ML-r²SCAN+rVV10 predicts that C14H13CuN2O6P [P-1] has a mh* of 16.2 mₑ. ML-r²SCAN+rVV10 gives Ba₃GeS₄ [P4/mmm, #123] a mh* of 0.54 mₑ. ML-r²SCAN+rVV10 gives GaInCs₂Se₄ [C222₁, #20] a mh* of 1.49 mₑ. ML-r²SCAN+U predicts that TiBaF₅ [C2/c, #15] has a mh* of 35 mₑ. ML-r²SCAN, averaged at 300 K, over all directions gives NaAlC₂O₆ [Pnma, #62] a ⟨mh*⟩ of 5.1 mₑ. ML-r²SCAN+rVV10 gives SnGaCN [Pca2₁, #29] a mh* of 0.73 mₑ. ML-r2SCAN predicts that RbLiGaSbTeO8 [P-4] has a mh* of 8.5 mₑ. ML-r²SCAN+rVV10 gives MnGeTeS [Imm2, #44] a mh* of 0.51 mₑ. ML-r²SCAN+U gives CoFeK₄BrO₆ [P4̄m2, #115] a mh* of 7.6 mₑ. ML-HSE06 + SOC predicts that GaZnGeAs₃ [Cm, #8] has a mh* of 0.297 mₑ. ML-r²SCAN+U gives K3Ni(GeO3)(PO4) [Pmmn] a mh* of 9.2 mₑ. ML-r²SCAN+U predicts that VGa₂MgO₆ [P1, #1] has a mh* of 8.4 mₑ. ML-r2SCAN gives Fr₂OF₈ [I4/mmm, #139] a mh* of 7.8 mₑ. ML-r²SCAN+rVV10 gives Bi₂Ag₂Rb₃Na [Pm, #6] a mh* of 2.21 mₑ. ML-r²SCAN+U predicts that CoMgFrF₆ [Imma, #74] has a mh* of 13.0 mₑ. ML-r²SCAN+U+rVV10 predicts that Tl₄MnTi₆PuCl₂₄ [Pc, #7] has a mh* of 19.1 mₑ. ML-r²SCAN+rVV10 gives C₁₂H₁₄Br₂I₄N₂In [P2₁/c, #14] a mh* of 4.3 mₑ. ML-r2SCAN gives half-Heusler PdGdSb a mh* of 0.259 mₑ. ML-r2SCAN gives AlAgGeO₄ [I4̄, #82] a mh* of 6.5 mₑ. ML-r2SCAN gives BaCa2(PO4)2 [R-3] a mh* of 6.1 mₑ. ML-r²SCAN+rVV10 predicts that ZnCe₂Cs₂S₆ [C2/m, #12] has a mh* of 2.62 mₑ. ML-r2SCAN gives MnLa₆Ge₂S₁₄ [P3, #143] a mh* of 5.9 mₑ. ML-r2SCAN predicts that SnNd₂O₅ [Pnma, #62] has a mh* of 3.4 mₑ. ML-r2SCAN gives MgB₃O₇H₃ [P2₁/c, #14] a mh* of 9.5 mₑ. ML-r²SCAN+rVV10 gives CeY₃Rb₄S₈ [R3̄m, #166] a mh* of 42 mₑ. ML-r²SCAN+rVV10 gives C12H18Cl2N2CdS [P-1] a mh* of 7.9 mₑ. ML-r2SCAN predicts that Sr3Hg3Pb2O8 [Pca21] has a mh* of 1.30 mₑ. ML-r2SCAN gives Ag₃CrSr₃H₅ClF₆ [P1̄, #2] a mh* of 5.8 mₑ. ML-r²SCAN+U+rVV10 gives PtMnTi₂KCl₁₂ [P1̄, #2] a mh* of 9.2 mₑ. ML-r2SCAN predicts that Na₆RbSbO₆ [R3̄m, #166] has a mh* of 6.3 mₑ. ML-r²SCAN+U predicts that MnCaB₂O₅ [P2₁/c, #14] has a mh* of 15.0 mₑ. ML-r2SCAN gives KMg(HPO4)2 [P-1] a mh* of 10.3 mₑ.